compound; space group; case; theory; remark; result
boron nitride (0001) (P6_3/mmc)/PtSb(10-10) (P6_3/mmc); -; -; ML-r²SCAN+rVV10; this method failed a lab check; W_sep 0.32 J/m2
amorphous Zr97Hf3 oxynitride with 35% N; -; -; ML-r²SCAN+rVV10; a learned potential made the glass; E-modulus 151 GPa
amorphous Si-Al-Ge-O (cation ratio Si:Al:Ge = 53:41:6); -; -; ML-r²SCAN+rVV10; a learned potential made the glass; E-modulus 83 GPa
H2SeO4; C2/c; -; ML-r²SCAN+rVV10; -; m_h* 6.1 m₀
amorphous gallium-germanium-selenium-sulfur (18 at.% Ga, 32 at.% Ge, 9 at.% Se and 41 at.% S); -; -; ML-DFT-HSE06; a learned potential made the glass; estimated E_g (without band tails) 2.16 eV
Y4Cu3Ga; #11; -; ML-r²SCAN, from the Fermi surface; -; average plasma frequency ω_p 2.55 eV
Hf4Sn3N; #166; (01-18) surface; ML-DFT-PBEsol; -; work function Φ 3.98 eV
ScIr/aluminum nitride (000-1) stack; -; -; ML-r²SCAN with HSE06 band edges; this method failed a lab check; E_c − E_F at the interface 2.64 eV
MnRu2Mg3; #12; (310) surface; ML-DFT-r2SCAN; -; work function Φ 3.95 eV
FrAl2As3P2O16; #9; substitutional chlorine on the oxygen site (Cl_O); ML-r²SCAN with HSE06 band edges; further charges may be stable; (+/0) CTL above the VBM 3.37 eV
amorphous silicon-arsenic-sulfur (40 at.% Si, 11 at.% As and 49 at.% S); -; -; ML-DFT-HSE06; a learned potential made the glass; estimated E_g (without band tails) 2.89 eV
Na2OsF6; P-31m; N on Os's site; ML-DD-RSH-CAM; further charges may be stable; (0/-) CTL above the VBM 4.42 eV
Re in Ni at 500 K; -; -; ML-DFT-r2SCAN; -; Gibbs energy of GB segregation -0.15 eV
GaSb0.9375As0.0625/In0.3125Al0.6875As0.8125Sb0.1875 heterojunction, (001) orientation, at the in-plane lattice constant of GaSb; -; -; ML-HSE06 + spin-orbit coupling; this method failed a lab check; electron barrier from GaAs0.0625Sb0.9375 into In0.3125Al0.6875As0.8125Sb0.1875 0.03 eV
Zr2Ga on SiGe(001); -; -; ML-r²SCAN with HSE06 band edges; this method failed a lab check; E_c − E_F at the interface 0.46 eV
Be16Bi31AsO64; Cm; -; ML-DFT-HSE06; -; estimated electronic band gap 2.82 eV
Ca3ReO6; #14; -; ML-PBEsol+U; -; electronic contribution to the dielectric constant 6.06
KBa2Li4ReO9; #14; (001) surface, from the bulk band edges; ML-DFT-HSE06; -; IP 4.23 eV
B14H12N2O4S; #4; -; ML-r²SCAN+rVV10; -; average electron effective mass 7.0 m₀
arsenic(01-12)–1L MoSi2N4 interface; -; -; ML-r²SCAN+rVV10; -; unrelaxed work of separation W_sep 0.32 J/m2
MgSe2; #205; neutral vacant selenium site (Vac_Se), in the selenium-rich limit; ML-DFT-HSE06; -; defect formation energy 1.25 eV
amorphous SiO2/HfO2 interface modified by an oxide layer of 50 at.% Nb and 50 at.% Tc on a cation basis; -; -; ML-DFT-r2SCAN; "a learned potential made the glass; this method failed a lab check; the HfO2 is largely crystalline"; ΔV_T -0.240 V
Pca21 ZrO2(100) on P4/nmm Bi2OS2(001); -; -; ML-r²SCAN+rVV10; this method failed a lab check; W_sep 0.83 J/m2
CaB4S7; #31; -; ML-DFT-r2SCAN; -; ΔH_f -0.81 eV per atom